Neural-network predictions for materials that may not exist (not calculations):

Rb6V6Cr2Te6P4O39 (No. 1), evaluated at temperature T = 300 K
functional: ML-r²SCAN
tunnelling contribution as a percentage of thermal conductivity: 36.8

Lu6WO12 (No. 148), evaluated at temperature T = 300 K
functional: ML-r²SCAN
tunnelling contribution as a percentage of thermal conductivity: 10.5

SrScKO6 (P312), at 300 K
functional: ML-r²SCAN
tunnelling contribution as a percentage of thermal conductivity: 10.4

SrIn2AsP (No. 186), evaluated at temperature T = 300 K
functional: ML-r2SCAN+rVV10
tunnelling contribution as a percentage of thermal conductivity: 1.4